Predictions of a model fitted to DFT for possibly hypothetical materials (not first-principles results)

With ML-r²SCAN+rVV10, we obtain for Sb and Te on each other's sites in Sb8Te9 (R-3m) (charge: 0) an antisite pair formation energy (nearby sites) of 0.25 eV.
With ML-r²SCAN, we obtain for the W–Ta antisite pair in Ta2W3 (P4/mmm, No. 123) (charge: 0) an antisite pair formation energy (nearby sites) of 0.08 eV.
Calculations on the Ba–Pt antisite pair in BaO3Pt (C2/c, No. 15) (charge: 0) with ML-r²SCAN yield an antisite pair formation energy (nearby sites) of 5.12 eV.
Calculations on the Si–Sc antisite pair in Sc6SiTe2 (R3, No. 146) (charge: 0) with ML-r²SCAN+rVV10 yield an antisite pair formation energy (nearby sites) of 3.21 eV.
With ML-r²SCAN, we obtain for the N–Hf antisite pair in Hf12N13 (I4/m, No. 87) (charge: 0) an antisite pair formation energy (nearby sites) of 10.40 eV.
With ML-r²SCAN, we obtain for At and Ti on each other's sites in Ti6AtO12 (R-3) (charge: 0) an antisite pair formation energy (nearby sites) of 4.16 eV.
With ML-r²SCAN, we obtain for the Si–Mg antisite pair in MgSiSm (P-62m, No. 189) (charge: 0) an antisite pair formation energy (nearby sites) of 1.96 eV.
With ML-r²SCAN, we obtain for the Al–Ga antisite pair in AlGa3P4 (P-43m, No. 215) (charge: 0) an antisite pair formation energy (nearby sites) of -0.01 eV.
With ML-r²SCAN, we obtain for the Pb–Cu antisite pair in Au3Cu4O12Pb (Im-3, No. 204) (charge: 0) an antisite pair formation energy (nearby sites) of 2.18 eV.
With ML-r²SCAN, we obtain for the Al–Ba antisite pair in Al2As4Ba3 (C2/c, No. 15) (charge: 0) an antisite pair formation energy (nearby sites) of 3.31 eV.
With ML-r²SCAN, we obtain for the Sc–Ca antisite pair in CaF6NaSc (P42nm, No. 102) (charge: 0) an antisite pair formation energy (nearby sites) of 0.50 eV.
With ML-r²SCAN, we obtain for the Al–N antisite pair in AlInN2 (P1, No. 1) (charge: 0) an antisite pair formation energy (nearby sites) of 10.75 eV.